Properties predicted by machine learning for known or invented materials (not calculations)

crystal & space group & functional & result \\
\hline
Co10Si6NiGe & Cmmm & ML-DFT (r2SCAN) & average sound velocity 4.11 km s⁻¹ \\
NaScBi$_{2}$W$_{2}$O$_{11}$ & C2/c & ML-DFT (r2SCAN) & upper limit of the phonon spectrum 920 1/cm \\